Predictions of a model fitted to DFT for known or invented materials (not simulated directly).

When tetragonal Ta₂Ni₂Rh [P4/mbm] is calculated with ML-DFT-r2SCAN, the ħω_p is 3.6 eV.
When the Ti–Zr antisite pair in tetragonal ordered Zr₀.₅Ti₀.₅As [P4/mmm] (charge: 0) is calculated with ML-DFT-r2SCAN, the site-exchange energy for two neighboring atoms is 0.0 eV.
We ran ML-r²SCAN+rVV10 on triclinic Cr₃FeO₆ [P1] and found that its shear modulus μ is 99 GPa.
We ran ML-DFT-r2SCAN on a neutral missing Pd atom in monoclinic PdCu₂WO₆ [C2/c] (palladium-rich environment) and found that its formation enthalpy is 1.5 eV.
When rhombohedral Ba₆P₃N [R-3] is calculated with ML-r²SCAN+rVV10 (remark: without LO-TO splitting), the highest Γ-point phonon frequency is 316 cm⁻¹.
When a C-for-N substitution in orthorhombic BaSi₆ON₈ [Imm2] (growth conditions most conducive to defect formation) is calculated with ML-r²SCAN with HSE06 band edges (remark: further charges may be stable), the formation energy with the Fermi level at midgap is 1.0 eV.
We ran ML-DFT-r2SCAN on monoclinic Ru₃Sc₄ [C2/m] and found that its estimated band gap is 0.0 eV.
We ran ML-HSEsol on C12H9CdCl2N3 [P-1] (remark: without LO-TO splitting) and found that its highest Γ-point phonon frequency is 3286 cm⁻¹.
When the (1-11) surface of Sr8Cr7MoO32 [P1] is calculated with ML-DFT-r2SCAN, the surface energy γ is 0.4 J/m^2.
When a N-for-Sb substitution in stephanite (Ag₅SbS₄) (growth conditions most conducive to defect formation) is calculated with ML-r²SCAN with HSE06 band edges (remark: further charges may be stable), the formation energy with the Fermi level at midgap is 3.1 eV.
When Sr5Be2Sn5IrN6 [P4/mmm] is calculated with ML-r²SCAN+rVV10, the heat of formation is -0.8 eV/atom.
We ran ML-HSE06 on a learned potential's paths on O vacancy migration in triclinic LaScNb₃GaO₁₂ [P-1] (ion charge: -2, path: the easiest) and found that its migration barrier is 0.7 eV.